Neural-network predictions for known or invented materials (not simulated directly):

When La3ScP4 (P2/c) is calculated with ML-HSE06, the estimated band gap is 0.00 eV.
When SrCaAl$_{4}$S$_{8}$ (Fddd) is calculated with ML-HSE06, the estimated band gap is 4.41 eV.
We ran ML-HSE06 on Cd$_{2}$SmFeO$_{6}$ (Pc) (remark: 4f levels left out) and found that its estimated band gap is 1.98 eV.
We ran ML-HSE06 on NiGa$_{24}$B$_{7}$N$_{32}$ (P1) and found that its estimated band gap is 2.06 eV.
When Cu(HPO3)2·2H2O (P21/c) is calculated with ML-HSE06, the estimated band gap is 4.56 eV.
When La$_{24}$MnTi$_{7}$S$_{48}$ (Cm) is calculated with ML-HSE06, the estimated band gap is 1.23 eV.
We ran ML-HSE06 on GaThTe$_{3}$ (Pnma) and found that its estimated band gap is 0.98 eV.
When KLaSiTe4 (P21) is calculated with ML-HSE06, the estimated band gap is 1.85 eV.
When CaSb$_{2}$N (C2/m) is calculated with ML-HSE06, the estimated band gap is 0.00 eV.
When Hg$_{3}$VO$_{5}$ (I4/mcm) is calculated with ML-HSE06, the estimated band gap is 1.12 eV.
When NaZnHfS$_{4}$ (Cm) is calculated with ML-HSE06, the estimated band gap is 1.31 eV.
We ran an ML model of an optimally tuned hybrid with spin-orbit coupling on HAu$_{2}$Sc$_{6}$Ga$_{3}$Fe$_{15}$ (Cm) and found that its estimated band gap is 0.72 eV.